Estimates, from a fitted model

Columns: ML-estimated formation enthalpy [eV/atom]; ML-estimated Debye temperature [kelvin]; ML-estimated modulus of rigidity [GPa]
LaSbF8 -3.15, 267, 20
Al4InGe 0.00, 277, 22
gadolinium dichloride (GdCl₂) -2.37, 204, 16
Sn0.82Pd1.18 -0.62, 237, 39
BiPdZn₂ (space group F4̄3m) -0.28, 168, 20
GeBiF₇ -2.46, 250, 18
AsH₂ 0.12, 202, 5.6
Pr0.85Nd0.15As2 -1.13, 277, 39
SRu₃ -0.16, 333, 77
Gd₄P₃ -1.53, 270, 41
BeBaBr₂Cl₂ -2.19, 183, 11
Al₄Ca₅P₂O₁₆ -3.37, 526, 39
Rb₂TiO₃ -2.65, 282, 21
Zr₉PtLa₂ -0.27, 205, 29
TbFO -4.21, 405, 70
Lu4Se -0.78, 201, 34